Estimates, from a fitted model

# ML-estimated volume per atom [Å³]; ML-estimated Debye temperature [K]; ML-estimated formation enthalpy [eV atom⁻¹]
orthorhombic LiNaS (space group Pnma, No. 62) 17.8, 440, -1.41
Cd<sub>0.03</sub>Cu<sub>1.97</sub>O 13.0, 180, -0.59
Y3O4 14.9, 480, -3.91
Li<sub>0.8</sub>Tb<sub>0.2</sub>Pd 15.0, 250, -0.54
Na<sub>4</sub>Zr<sub>2</sub>Ti<sub>0.4</sub>Pt<sub>0.6</sub>Si<sub>4</sub>O<sub>16</sub> 12.3, 500, -2.93
Hf<sub>9</sub>CuSe<sub>6</sub>S<sub>2</sub> 19.6, 270, -1.27
RbYCO<sub>3</sub>F<sub>2</sub> 14.6, 330, -2.95
Li<sub>2</sub>GaCo 13.2, 370, -0.20